Fe-Pd-Pt-Cu compound FePdPtCu (space group I-4m2), (211) facet by ML-r2SCAN meta-GGA → E_vac − E_F 4.6 eV
Ac4Ge3O12 (space group P-1) by ML-r2SCAN meta-GGA → hole eff. mass 9 m₀
gold chromium sulfide (AuCrS2) (space group R-3m) by ML-r²SCAN+rVV10 → shear modulus 31 GPa
BeZnSi2N4 (space group I-4) by ML-r2SCAN meta-GGA → hole eff. mass 1.4 m₀
Tl12As4Se9S3 (space group P213) by ML-r²SCAN+rVV10 → hole eff. mass 1.8 m₀
In0.25Al0.125Ga0.625N/In0.125Ga0.875N on Al0.25Ga0.75N(0001) by ML-HSE06 + SOC (remark: this method failed a lab check) → conduction band offset (In0.125Ga0.875N relative to In0.25Al0.125Ga0.625N) 0.2 eV
WCuGdKO6 (space group P21) by ML-HSE06 hybrid DFT → high-frequency dielectric constant ε_∞ 4.1
SbLaS3 (space group R3c) by ML-r²SCAN+rVV10 → estimated energy gap 1.9 eV
InSbO4 (space group P-421c) by ML-r2SCAN meta-GGA → high-frequency dielectric constant ε_∞ 4.2
amorphous GeSbSeS (atomic ratio Ge:Sb:Se:S = 21:27:33:19) by ML-HSE06 hybrid DFT (remark: a learned potential made the glass) → estimated band gap excluding tail states 1.8 eV
Sc7Mn16Be2Ge7B13 (space group P4/mmm) by ML-r²SCAN, quasi-harmonic to first order → direction-averaged linear expansion coefficient α_L(300 K) computed with the r2SCAN functional 10 ×10⁻⁶ K⁻¹
Ga3AlAs2N2 (space group Cm), neutral vacancy on the aluminum sublattice, Al-rich by ML-r2SCAN meta-GGA → E_form 5.5 eV